Task: estimate the ML-r2SCAN result for WHf/a-HfO$_{2}$ (remark: a learned potential made the glass).
Answer: unrelaxed work of separation 3.66 J/m²